Estimates, from a fitted model

# ML-estimated refractive index; ML-estimated band gap [eV]
(NH4)2PbCl4 | 1.76, 3.94
LaBTiO6 | 2.04, 3.57
BiSn2KO6 (#161) | 2.12, 3.20
N2H8SnI6 | 2.09, 1.69
VAgH2Br2O9 | 2.06, 2.23
MgFe2Sb2P6O24 | 1.75, 2.74
SbNCl6O2 | 1.81, 2.62
WLi2O6H4 (#61) | 1.62, 4.85